- AlIn$_{2}$NaF$_{6}$ (space group Fm$\bar{3}$m): ML-r²SCAN electronic permittivity 3.20